These calculated values have been blurred a little, so none is exact.

The entry for Se for Si in the film (site 6, with 5 Ti and 1 Si as neighbours) at a contact of amorphous Ti0.50Si0.50 on Si, sample 10 records the approximate r²SCAN (VASP, relaxed) shift of the electron barrier as about 0.11 eV.
Note that the approximate HSE06+SOC shift of the electron barrier for Al_Ge on the film side of the a-Ti0.50(Si,Ge)0.50/Si0.5Ge0.5 contact (sample 4, site 3, neighbors: 4 Ti + 2 Ge + 1 Si) is -0.12 eV.
The predicted shift of the electron barrier for the P-doped a-Ti0.50Ge0.50/Ge contact (sample 1, dopant on Ge site 3 in the film, coordination 5 Ti + 2 Ge), using approximate r²SCAN (VASP, unrelaxed), is about 0.08 eV.
If approximate r²SCAN (VASP, relaxed) is used for the C-doped a-Ti0.50Si0.50/Si contact (sample 11, dopant on Si site 1 in the film, coordination 6 Ti + 2 Si), the resulting shift of the electron barrier is about -0.06 eV.
In the case of P for Si in plane 1 (site 1, with 2 Ti, 1 Ge and 3 Si as neighbours) at a contact of amorphous Ti0.50(Si,Ge)0.50 on Si0.5Ge0.5, sample 4, the shift of the electron barrier from approximate r²SCAN (Ansatz, unrelaxed, k points: 4) is -0.05 eV.
In this work, the shift of the electron barrier for In for Si in plane 4 (site 1, with 4 Si as neighbours) at a contact of amorphous Ti0.50Si0.50 on Si, sample 11 at the approximate HSE06+SOC level is 0.44 eV.
The shift of the electron barrier obtained with approximate HSE06+SOC for As_Si at the a-Ti0.33(Si,Ge)0.67/Si0.5Ge0.5 contact (sample 4, plane 2, site 3, neighbors: 1 Ti, 3 Ge, 1 Si) is about -0.12 eV.
Approximate r²SCAN (Ansatz, on VASP's structure, k points: 4, spin orbit: False) | a substitutional tin impurity at the a-Ti0.50(Si,Ge)0.50-on-Si0.5Ge0.5 contact (sample 13, atomic plane 3, Si site 1, first shell of 1 Ge and 3 Si) | shift of the electron barrier | 0.14 eV
In this work, the shift of the electron barrier for B substituting for Si in plane 3 (site 1, 4 Si neighbors) at the a-Ti0.50Si0.50/Si interface, sample 13 at the approximate HSE06+SOC level is about 0.5 eV.
